{"compound": "HfNbNi22Bi2Sb2", "space_group": "R-3", "method": "ML-DFT-r2SCAN", "plasma frequency ω_p [eV]": 2.04}
{"compound": "GeTeS", "space_group": "P3m1", "method": "ML-r2SCAN+rVV10, from the Fermi surface", "mean plasma frequency [eV]": 3.37}
{"compound": "CoNiRh4Ga2", "space_group": "P4/mmm", "method": "ML-DFT-r2SCAN", "plasma frequency ω_p [eV]": 4.07}
{"compound": "ScW2Cu2", "space_group": "P41, #76", "method": "ML-DFT-r2SCAN", "plasma frequency ω_p [eV]": 3.05}
{"compound": "Gd2MgCu4As2Ru3O11", "space_group": "P-4m2, #115", "method": "ML-DFT-r2SCAN", "plasma frequency ω_p [eV]": 1.86}
{"compound": "V13Ga3", "space_group": "Amm2, #38", "method": "ML-DFT-r2SCAN", "plasma frequency ω_p [eV]": 2.10}
{"compound": "CaPd5As2", "space_group": "Immm, #71", "method": "ML-DFT-r2SCAN", "plasma frequency ω_p [eV]": 3.36}
{"compound": "Cu2Ge3Os9Pd13Rh2", "space_group": "P2, #3", "method": "ML-DFT-r2SCAN", "plasma frequency ω_p [eV]": 2.90}
{"compound": "TcNb6Zn", "space_group": "Amm2, #38", "method": "ML-DFT-r2SCAN", "plasma frequency ω_p [eV]": 4.52}
{"compound": "MoRh6Al5", "space_group": "Cmmm", "method": "ML-DFT-r2SCAN", "plasma frequency ω_p [eV]": 3.24}
{"compound": "ScNi3Mn2", "space_group": "C2/m, #12", "method": "ML-DFT-r2SCAN", "plasma frequency ω_p [eV]": 2.44}
{"compound": "Ta5Si3", "space_group": "Cmmm", "method": "ML-DFT-r2SCAN", "plasma frequency ω_p [eV]": 3.30}